Properties predicted by machine learning for possibly hypothetical materials (not calculations).

When Ba0.5Pb0.5TiO3/Ca0.5Pb0.5HfO3 on Ba0.5Ca0.5HfO3(001) is calculated with an ML model of a dielectric-dependent hybrid + SOC (remark: this method failed a lab check), the conduction band step from Ba0.5Pb0.5TiO3 to Ca0.5Pb0.5HfO3 is 2.07 eV.
When the interface of K0.5Na0.5SbO3 with strontium titanate, pseudomorphic on SrTiO3(001) is calculated with an ML model of a dielectric-dependent hybrid + SOC (remark: this method failed a lab check), the conduction band step from K0.5Na0.5SbO3 to SrTiO3 is 2.05 eV.
When the interface of La0.5Bi0.5Ga0.75In0.25O3 with sodium antimonate, pseudomorphic on SrTiO3(001) is calculated with an ML model of a dielectric-dependent hybrid + SOC (remark: this method failed a lab check), the conduction band step from La0.5Bi0.5Ga0.75In0.25O3 to NaSbO3 is -2.20 eV.
We ran an ML model of a dielectric-dependent hybrid + SOC on the interface of lead titanate with silver niobate, pseudomorphic on SrTiO3(001) (remark: this method failed a lab check) and found that its conduction band step from PbTiO3 to AgNbO3 is -0.50 eV.
When the interface of β-(Al0.125Ga0.875)2O3 with β-Al0.25In0.5Ga1.25O3, pseudomorphic on β-Al0.25Ga1.75O3(010) is calculated with an ML model of a dielectric-dependent hybrid + SOC (remark: this method failed a lab check), the conduction band step from β-Al0.25Ga1.75O3 to β-Al0.25In0.5Ga1.25O3 is -0.59 eV.
We ran an ML model of a dielectric-dependent hybrid + SOC on β-Al1.25In0.5Ga0.25O3/β-In0.25Ga1.75O3 on β-Al1.25Ga0.75O3(−201) (remark: this method failed a lab check) and found that its conduction band step from β-Al1.25In0.5Ga0.25O3 to β-In0.25Ga1.75O3 is -0.62 eV.
We ran an ML model of a dielectric-dependent hybrid + SOC on the interface of Ba0.5Pb0.5Hf0.75Ti0.25O3 with lanthanum scandate, pseudomorphic on SrHfO3(001) (remark: this method failed a lab check) and found that its conduction band step from Ba0.5Pb0.5Hf0.75Ti0.25O3 to LaScO3 is 1.88 eV.
When the interface of β-(Al0.375Ga0.625)2O3 with β-(Al0.75In0.25)2O3, pseudomorphic on β-Ga2O3(−201) is calculated with an ML model of a dielectric-dependent hybrid + SOC (remark: this method failed a lab check), the conduction band step from β-Al0.75Ga1.25O3 to β-Al1.5In0.5O3 is 0.43 eV.
When the interface of bismuth scandate with YSc0.5Lu0.5O3, pseudomorphic on KTaO3(001) is calculated with an ML model of a dielectric-dependent hybrid + SOC (remark: this method failed a lab check), the conduction band step from BiScO3 to YSc0.5Lu0.5O3 is 2.60 eV.
When the interface of sodium tantalate with K0.5Na0.5NbO3, pseudomorphic on Sr0.5Pb0.5TiO3(001) is calculated with an ML model of a dielectric-dependent hybrid + SOC (remark: this method failed a lab check), the conduction band step from NaTaO3 to K0.5Na0.5NbO3 is -0.99 eV.
When the interface of β-(Al0.25Ga0.75)2O3 with β-Al0.75In0.25GaO3, pseudomorphic on β-Al1.5Ga0.5O3(001) is calculated with an ML model of a dielectric-dependent hybrid + SOC (remark: this method failed a lab check), the conduction band step from β-Al0.5Ga1.5O3 to β-Al0.75In0.25GaO3 is -0.02 eV.
When the interface of β-(In0.25Ga0.75)2O3 with β-(Al0.25Ga0.75)2O3, pseudomorphic on β-In0.25Ga1.75O3(010) is calculated with an ML model of a dielectric-dependent hybrid + SOC (remark: this method failed a lab check), the conduction band step from β-In0.5Ga1.5O3 to β-Al0.5Ga1.5O3 is 0.84 eV.
When LaInO3/Ba0.5Ca0.5Zr0.25Hf0.75O3 on BaZrO3(001) is calculated with an ML model of a dielectric-dependent hybrid + SOC (remark: this method failed a lab check), the conduction band step from LaInO3 to Ba0.5Ca0.5Zr0.25Hf0.75O3 is 0.64 eV.
We ran an ML model of a dielectric-dependent hybrid + SOC on the interface of lead metagermanate with KNb0.5Sb0.5O3, pseudomorphic on PbSnO3(001) (remark: this method failed a lab check) and found that its conduction band step from PbGeO3 to KNb0.5Sb0.5O3 is 2.23 eV.
We ran an ML model of a dielectric-dependent hybrid + SOC on the interface of β-AlGaO3 with β-Al0.5In0.25Ga1.25O3, pseudomorphic on β-Al0.25Ga1.75O3(−201) (remark: this method failed a lab check) and found that its conduction band step from β-AlGaO3 to β-Al0.5In0.25Ga1.25O3 is -0.59 eV.
When the interface of silver tantalate with K0.5Na0.5NbO3, pseudomorphic on KTa0.5Nb0.5O3(001) is calculated with an ML model of a dielectric-dependent hybrid + SOC (remark: this method failed a lab check), the conduction band step from AgTaO3 to K0.5Na0.5NbO3 is -0.69 eV.
When the interface of strontium titanate with strontium stannate, pseudomorphic on PbTiO3(001) is calculated with an ML model of a dielectric-dependent hybrid + SOC (remark: this method failed a lab check), the conduction band step from SrTiO3 to SrSnO3 is 0.12 eV.
When the interface of β-(Al0.125Ga0.875)2O3 with β-Al0.75In0.5Ga0.75O3, pseudomorphic on β-AlIn0.5Ga0.5O3(−201) is calculated with an ML model of a dielectric-dependent hybrid + SOC (remark: this method failed a lab check), the conduction band step from β-Al0.25Ga1.75O3 to β-Al0.75In0.5Ga0.75O3 is 0.15 eV.
We ran an ML model of a dielectric-dependent hybrid + SOC on the interface of potassium niobate with Y0.5Bi0.5ScO3, pseudomorphic on SrTiO3(001) (remark: this method failed a lab check) and found that its conduction band step from KNbO3 to Y0.5Bi0.5ScO3 is 2.23 eV.
We ran an ML model of a dielectric-dependent hybrid + SOC on the interface of β-Al1.25In0.5Ga0.25O3 with β-Al0.75In0.25GaO3, pseudomorphic on β-Ga2O3(001) (remark: this method failed a lab check) and found that its conduction band step from β-Al1.25In0.5Ga0.25O3 to β-Al0.75In0.25GaO3 is 0.00 eV.
When the interface of Ba0.5Pb0.5TiO3 with BiAlO3, pseudomorphic on CaTiO3(001) is calculated with an ML model of a dielectric-dependent hybrid + SOC (remark: this method failed a lab check), the conduction band step from Ba0.5Pb0.5TiO3 to BiAlO3 is 0.13 eV.
We ran an ML model of a dielectric-dependent hybrid + SOC on CaSnO3/YScO3 on GdScO3(001) (remark: this method failed a lab check) and found that its conduction band step from CaSnO3 to YScO3 is 2.69 eV.
When Sr0.5Pb0.5Hf0.25Ti0.75O3/SrTi0.75Ge0.25O3 on NaTa0.25Nb0.75O3(001) is calculated with an ML model of a dielectric-dependent hybrid + SOC (remark: this method failed a lab check), the conduction band step from Sr0.5Pb0.5Hf0.25Ti0.75O3 to SrTi0.75Ge0.25O3 is 0.13 eV.
We ran an ML model of a dielectric-dependent hybrid + SOC on La0.5Y0.5Sc0.75Lu0.25O3/SrZr0.5Sn0.5O3 on SrZr0.75Sn0.25O3(001) (remark: this method failed a lab check) and found that its conduction band step from La0.5Y0.5Sc0.75Lu0.25O3 to SrZr0.5Sn0.5O3 is -0.27 eV.
When the interface of lead metastannate with KTa0.25Nb0.75O3, pseudomorphic on NdScO3(001) is calculated with an ML model of a dielectric-dependent hybrid + SOC (remark: this method failed a lab check), the conduction band step from PbSnO3 to KTa0.25Nb0.75O3 is -0.56 eV.
We ran an ML model of a dielectric-dependent hybrid + SOC on the interface of β-Al0.75In0.25GaO3 with β-AlGaO3, pseudomorphic on β-Al0.25Ga1.75O3(−201) (remark: this method failed a lab check) and found that its conduction band step from β-Al0.75In0.25GaO3 to β-AlGaO3 is 0.33 eV.
We ran an ML model of a dielectric-dependent hybrid + SOC on the interface of SrTi0.25Ge0.75O3 with CaZr0.75Ti0.25O3, pseudomorphic on SrSnO3(001) (remark: this method failed a lab check) and found that its conduction band step from SrTi0.25Ge0.75O3 to CaZr0.75Ti0.25O3 is 0.80 eV.
When the interface of β-Al0.25In0.5Ga1.25O3 with β-Al1.25In0.25Ga0.5O3, pseudomorphic on β-Al0.25In0.25Ga1.5O3(010) is calculated with an ML model of a dielectric-dependent hybrid + SOC (remark: this method failed a lab check), the conduction band step from β-Al0.25In0.5Ga1.25O3 to β-Al1.25In0.25Ga0.5O3 is 1.00 eV.
When the interface of PbZr0.25Sn0.75O3 with Ba0.5Pb0.5SnO3, pseudomorphic on Ba0.5Pb0.5Hf0.25Sn0.75O3(001) is calculated with an ML model of a dielectric-dependent hybrid + SOC (remark: this method failed a lab check), the conduction band step from PbZr0.25Sn0.75O3 to Ba0.5Pb0.5SnO3 is -1.30 eV.
When the interface of KTa0.25Nb0.75O3 with K0.5Ag0.5NbO3, pseudomorphic on CaZr0.5Sn0.5O3(001) is calculated with an ML model of a dielectric-dependent hybrid + SOC (remark: this method failed a lab check), the conduction band step from KTa0.25Nb0.75O3 to K0.5Ag0.5NbO3 is -0.03 eV.
We ran an ML model of a dielectric-dependent hybrid + SOC on the interface of lead zirconate with KTa0.5Nb0.5O3, pseudomorphic on La0.5Y0.5Sc0.75Lu0.25O3(001) (remark: this method failed a lab check) and found that its conduction band step from PbZrO3 to KTa0.5Nb0.5O3 is -0.94 eV.
We ran an ML model of a dielectric-dependent hybrid + SOC on LaScO3/K0.5Ag0.5Ta0.25Nb0.75O3 on YInO3(001) (remark: this method failed a lab check) and found that its conduction band step from LaScO3 to K0.5Ag0.5Ta0.25Nb0.75O3 is -3.03 eV.